Compound & Theory & Remark & Work of separation W$_{sep}$ [J/m^2] \\
\hline
TaOBr$_{2}$ bilayer & ML-r²SCAN+rVV10 & this method failed a lab check & 0.234 \\
FeOBr bilayer & ML-r²SCAN+rVV10 & this method failed a lab check & 0.232 \\